# Machine-learning estimates for materials that may not exist (not calculations)

## SrCo$_3$Ge$_2$ in No. 194
ML-r2SCAN results
reflectance at a wavelength of 650 nm: 55 %

## FeMgCrMn in No. 99
ML-r2SCAN results
reflectance at a wavelength of 650 nm: 54 %

## CaZr$_6$Cu$_{12}$Rh$_3$ in No. 12
ML-r2SCAN results
reflectance at a wavelength of 650 nm: 54 %

## La$_8$Mg$_2$In in No. 12
ML-r2SCAN results
reflectance at a wavelength of 650 nm: 67 %